Values estimated by a neural network for materials that may not exist (not simulated directly)

Task: estimate the ML-r2SCAN+D3 result for a-GaGeTeSe (atomic ratio Ga:Ge:Te:Se = 11:16:62:11) (remark: a learned potential made the glass).
Answer: formation energy E_f -0.07 eV atom⁻¹

Task: estimate the ML-r²SCAN result for a-Ti–Si–O–N (25.5 at.% Ti, 9.9 at.% Si, 51.6 at.% O and 12.9 at.% N) (remark: a learned potential made the glass).
Answer: formation energy E_f -2.49 eV atom⁻¹

Q: What does ML-r2SCAN+D3 give for a-GaTiAsTeSe (atomic ratio Ga:Ti:As:Te:Se = 17:10:8:55:10) (remark: a learned potential made the glass)?
A: The formation energy E_f is -0.24 eV atom⁻¹.

Q: What does ML-r2SCAN+D3 give for a-SiAsSbTe (atomic ratio Si:As:Sb:Te = 12:28:18:42) (remark: a learned potential made the glass)?
A: The formation energy E_f is 0.05 eV atom⁻¹.

Q: What does ML-r²SCAN give for a-Mg–Si–La–O (17.3 at.% Mg, 16.1 at.% Si, 6.8 at.% La and 59.8 at.% O) (remark: a learned potential made the glass)?
A: The formation energy E_f is -3.10 eV atom⁻¹.

Q: What does ML-r²SCAN give for amorphous Al74Sr26 oxynitride with 17% N (remark: a learned potential made the glass)?
A: The formation energy E_f is -2.80 eV atom⁻¹.

Task: estimate the ML-r2SCAN+D3 result for a-AsSbS (atomic ratio As:Sb:S = 17:19:64) (remark: a learned potential made the glass).
Answer: formation energy E_f -0.11 eV atom⁻¹

Q: What does ML-r²SCAN give for a-Si–Mg–La–O (25.2 at.% Si, 8 at.% Mg, 3.3 at.% La and 63.4 at.% O) (remark: a learned potential made the glass)?
A: The formation energy E_f is -2.99 eV atom⁻¹.

Task: estimate the ML-r2SCAN+D3 result for a-GeSiS (atomic ratio Ge:Si:S = 32:11:57) (remark: a learned potential made the glass).
Answer: formation energy E_f -0.34 eV atom⁻¹

Task: estimate the ML-r2SCAN+D3 result for a-SnSiTeSe (atomic ratio Sn:Si:Te:Se = 12:35:22:31) (remark: a learned potential made the glass).
Answer: formation energy E_f -0.17 eV atom⁻¹

Task: estimate the ML-r²SCAN result for amorphous As85Ta10Mg5 oxide (remark: a learned potential made the glass).
Answer: formation energy E_f -1.98 eV atom⁻¹

Q: What does ML-r²SCAN give for a-Al–Si–O–N (26.2 at.% Al, 14.7 at.% Si, 39.6 at.% O and 19.5 at.% N) (remark: a learned potential made the glass)?
A: The formation energy E_f is -2.36 eV atom⁻¹.